NaWSi2 (space group P21/m) by ML-r²SCAN → shear modulus 53 GPa
GaN$_4$Zr$_3$ (space group No. 221), neutral vacant nitrogen site (VN), N-rich by ML-r²SCAN → ΔE$_f$ 1.82 eV
Si (110) with a HfRh overlayer, with Ag segregated at the interface by ML-r²SCAN → interface energy E$_{int}$ 0.31 J m⁻²
Ir$_4$Zn$_{13}$ (space group No. 12), (20-3) slab by ML-r²SCAN → specific surface energy 1.29 J m⁻²